Surrogate-model predictions

estimated r2SCAN+rVV10 run on RbCaF3(110)/BaZnOS(110) interface finished: W_sep = 0.85 J m-2
estimated r2SCAN+rVV10 run on SrMg(100)/RuAl(110) interface finished: W_sep = 2.59 J m-2